Machine-learning estimates, not calculations

We ran surrogate r²SCAN+rVV10 on PdCoO₂(0001) [R3̄m] deposited on C(0001) [P6₃/mmc] and found that its ideal work of separation is 1.44 J/m².
We ran surrogate r²SCAN+rVV10 on YH₂(110) [Fm3̄m] deposited on LuIr₂(100) [Fd3̄m] and found that its ideal work of separation is 3.27 J/m².
When Fm-3m PaAs(100) on Fm-3m YSe(100) is calculated with surrogate r²SCAN+rVV10, the ideal work of separation is 1.86 J/m².
We ran surrogate r²SCAN+rVV10 on Ru₅Si₃(100) [Pbam] deposited on SrSn(001) [Cmcm] and found that its ideal work of separation is 2.27 J/m².
We ran surrogate r²SCAN+rVV10 on InGaN₂(100) [Pmc2₁] [wurtzite (11-20)] deposited on InP(110) [F4̄3m] and found that its ideal work of separation is 1.43 J/m².
When AgMg(110) on CaSnO₃(001) is calculated with surrogate r²SCAN+rVV10 (remark: this method failed a lab check: a work of adhesion's change between two substrates), the ideal work of separation is 1.8 J/m².
When P-421c Pd4Se(110) on Pm-3m HoHg(100) is calculated with surrogate r²SCAN+rVV10, the ideal work of separation is 4.28 J/m².
When BiOBr(001) [P4/nmm] deposited on NdOCl(001) [P4/nmm] is calculated with surrogate r²SCAN+rVV10, the ideal work of separation is 0.53 J/m².
We ran surrogate r²SCAN+rVV10 on R-3m MoB2(10-11) on P4/nmm ZrSiSe(001) and found that its ideal work of separation is 1.72 J/m².
When Im-3m Nb(100) on I-42d AgAlTe2(110) is calculated with surrogate r²SCAN+rVV10 (remark: this method failed a lab check: work of separation), the ideal work of separation is 2.45 J/m².
We ran surrogate r²SCAN+rVV10 on ZrGe₂(010) [Cmcm] deposited on Nb(110) [Im3̄m] and found that its ideal work of separation is 4.48 J/m².
When Bi₂Te₂S(0001) [R3̄m] deposited on WS₂(0001) [P6₃/mmc] is calculated with surrogate r²SCAN+rVV10, the ideal work of separation is 0.26 J/m².
When CaF₂(111) [Fm3̄m] deposited on Cu₂O(111) [Pn3̄m] is calculated with surrogate r²SCAN+rVV10, the ideal work of separation is 0.8 J/m².
We ran surrogate r²SCAN+rVV10 on P63/mcm Hf5Si3(10-11) on R-3m Y2C(0001) and found that its ideal work of separation is 2.35 J/m².
We ran surrogate r²SCAN+rVV10 on Mn₂Au(001) [I4/mmm] deposited on NbP(001) [I4₁md] and found that its ideal work of separation is 4.59 J/m².
We ran surrogate r²SCAN+rVV10 on P6/mmm YSi2(11-20) on P63/mmc Ta4AlC3(0001) and found that its ideal work of separation is 3.24 J/m².
We ran surrogate r²SCAN+rVV10 on ZrS₂(0001) [P3̄m1] deposited on MoS₂(0001) [R3m] and found that its ideal work of separation is 0.28 J/m².
We ran surrogate r²SCAN+rVV10 on Ag₃Sn(021) [Pmmn] deposited on BeSiN₂(100) [Pna2₁] (remark: this method failed a lab check: work of separation) and found that its ideal work of separation is 1.66 J/m².
When Nb₃Te(111) [Pm3̄n] deposited on BaSe₃(100) [P4̄2₁m] is calculated with surrogate r²SCAN+rVV10 (remark: this method failed a lab check: work of separation), the ideal work of separation is 3.32 J/m².
When NdCd(110) [Pm3̄m] deposited on Nd₂O₂Se(0001) [P3̄m1] is calculated with surrogate r²SCAN+rVV10 (remark: this method failed a lab check: work of separation), the ideal work of separation is 1.2 J/m².
When MgPd(110) [Pm3̄m] deposited on Y₅Ge₃(101̄0) [P6₃/mcm] is calculated with surrogate r²SCAN+rVV10, the ideal work of separation is 2.37 J/m².
We ran surrogate r²SCAN+rVV10 on I41md NbAs(001) on Cmcm CsCuO(100) (remark: this method failed a lab check: work of separation) and found that its ideal work of separation is 0.42 J/m².
We ran surrogate r²SCAN+rVV10 on P42/n Zr3Si(100) on Pnma IrGe(011) and found that its ideal work of separation is 4.14 J/m².
We ran surrogate r²SCAN+rVV10 on MnIr(112) [P4/mmm] deposited on Cu₂SiSe₃(010) [Cc] (remark: this method failed a lab check: work of separation) and found that its ideal work of separation is 2.39 J/m².